ML-DFT-r2SCAN gives Mg3Ti4O8 (space group Immm) a cell volume per atom of 10.3 Å^3/atom.
ML-DFT-r2SCAN gives EuRh6As4 (space group P-6m2) a L* of 76.8.
ML-DFT-r2SCAN predicts that octalithium silicate (space group P6_3cm) has an ε_ion of 4.21.
ML-r2SCAN+rVV10 predicts that Ca2EuI6 (space group R-3m) has a cell volume per atom of 41.4 Å^3/atom.
ML-DFT-r2SCAN gives ZnHfN2 (space group I-42d) an energy-harvesting figure of merit FOM_max of 0.10 GPa.
ML-r2SCAN+SOC gives Ga2SiO5 (space group I4_1/amd) a SOC-induced conduction-band spin splitting of 0.0 meV.
ML-DFT-r2SCAN gives Au5InS (space group P4/mmm) an Im ε_inter at ħω = 0.75 eV of 41.4.
ML-DFT-r2SCAN gives LiAgH6C6N6 (space group R3m) a tensile modulus of 14.8 GPa.